Estimated by a model fitted to DFT

ML-r2SCAN+rVV10 run on Cr3Si(110) [Pm-3n]/Nb6C5(110) [C2/m] junction finished: work of separation = 5.75 J/m²
ML-r2SCAN+rVV10 run on CoPt(101) [P4/mmm]/KCl(110) [Fm-3m] junction (remark: this method failed a lab check: work of separation) finished: work of separation = 0.52 J/m²
ML-r2SCAN+rVV10 run on Ta5N6(0001) [P63/mcm]/YCo5(0001) [P6/mmm] junction finished: work of separation = 4.21 J/m²
ML-r2SCAN+rVV10 run on BaAg5(10-10) [P6/mmm]/Re(0001) [P63/mmc] junction finished: work of separation = 2.48 J/m²
ML-r2SCAN+rVV10 run on YB12(110) [Fm-3m]/NiB(010) [Cmcm] junction finished: work of separation = 3.02 J/m²
ML-r2SCAN+rVV10 run on TiIr3(100) [Pm-3m]/Ba2CaWO6(001) [I4/m] junction (remark: this method failed a lab check: work of separation) finished: work of separation = 2.07 J/m²
ML-r2SCAN+rVV10 run on PrMg2(100) [Fd-3m]/TiNiSn(100) [F-43m] junction (remark: this method failed a lab check: work of separation) finished: work of separation = 2.61 J/m²
ML-r2SCAN+rVV10 run on Pnma Co2Si(001) on P-6m2 WC(10-10) finished: work of separation = 3.94 J/m²
ML-r2SCAN+rVV10 run on PdCoO2(0001) [R-3m]/Fe(110) [Im-3m] junction finished: work of separation = 5.06 J/m²
ML-r2SCAN+rVV10 run on Hf(0001) [P63/mmc]/BiOF(001) [P4/nmm] junction (remark: this method failed a lab check: work of separation) finished: work of separation = 2.46 J/m²
ML-r2SCAN+rVV10 run on TaNi3(100) [Pmmn]/GeSe(100) [Pnma] junction (remark: this method failed a lab check: work of separation) finished: work of separation = 2 J/m²
ML-r2SCAN+rVV10 run on Fm-3m HfN(100) on Fd-3m YIr2(111) finished: work of separation = 2.75 J/m²
ML-r2SCAN+rVV10 run on VTc(110) [Pm-3m]/PrH2(111) [Fm-3m] junction finished: work of separation = 2.54 J/m²
ML-r2SCAN+rVV10 run on Cu3Al(021) [Pmmn]/WN(10-10) [P-6m2] junction finished: work of separation = 1.59 J/m²
ML-r2SCAN+rVV10 run on Nb3Al2C(100) [P4132]/W5Si3(100) [I4/mcm] junction finished: work of separation = 3.35 J/m²
ML-r2SCAN+rVV10 run on Fm-3m Pt(110) on R-3m RbNdO2(10-14) (remark: this method failed a lab check: work of separation) finished: work of separation = 1.51 J/m²
ML-r2SCAN+rVV10 run on NaScO2(10-14) [R-3m]/KH(100) [Fm-3m] junction finished: work of separation = 0.39 J/m²
ML-r2SCAN+rVV10 run on InP(100) [F-43m]/Ba3TiS5(001) [I4/mcm] junction finished: work of separation = 0.97 J/m²
ML-r2SCAN+rVV10 run on Pm-3m LaCd(110) on Fm-3m Pd(110) finished: work of separation = 4.27 J/m²
ML-r2SCAN+rVV10 run on W(110) [Im-3m]/Li2ZrF6(10-11) [P-31m] junction (remark: this method failed a lab check: work of separation) finished: work of separation = 0.39 J/m²
ML-r2SCAN+rVV10 run on P-421c Pd4Se(110) on P63/mmc MnAs(10-10) finished: work of separation = 2.57 J/m²
ML-r2SCAN+rVV10 run on Ho(0001) [P63/mmc]/MgAg(110) [Pm-3m] junction finished: work of separation = 2.19 J/m²
ML-r2SCAN+rVV10 run on BiTi8O7(010) [Cmmm]/LaCuO2(01-12) [R-3m] junction (remark: this method failed a lab check: work of separation) finished: work of separation = 1.26 J/m²
ML-r2SCAN+rVV10 run on P6/mmm SrAg5(11-21) on C2/m Zn2V2O7(110) (remark: this method failed a lab check: work of separation) finished: work of separation = 1.13 J/m²
ML-r2SCAN+rVV10 run on Ta2N(10-10) [P-31m]/SnO2(100) [P42/mnm] junction (remark: this method failed a lab check: work of separation) finished: work of separation = 3.58 J/m²
ML-r2SCAN+rVV10 run on YZn(100) [Pm-3m]/SnO2(100) [P42/mnm] junction (remark: this method failed a lab check: work of separation) finished: work of separation = 4.81 J/m²
ML-r2SCAN+rVV10 run on Pm-3m RuAl(110) on P-3m1 Zr5Te6(10-11) finished: work of separation = 1.93 J/m²
ML-r2SCAN+rVV10 run on Cu(111) [Fm-3m]/BaSnF6(01-12) [R-3] junction (remark: this method failed a lab check: work of separation) finished: work of separation = 0.44 J/m²
ML-r2SCAN+rVV10 run on Pnma Nb2C(100) on P-62m Pt2Ge(10-11) finished: work of separation = 4.14 J/m²
ML-r2SCAN+rVV10 run on Pmn21 Cu2CdGeS4(010) on P63mc GaN(10-10) finished: work of separation = 0.74 J/m²
ML-r2SCAN+rVV10 run on MgAs4(101) [P41212]/Rb2Se(110) [Fm-3m] junction finished: work of separation = 0.81 J/m²
ML-r2SCAN+rVV10 run on Nb4O5(100) [P42/nmc]/MnIr(101) [P4/mmm] junction finished: work of separation = 3.19 J/m²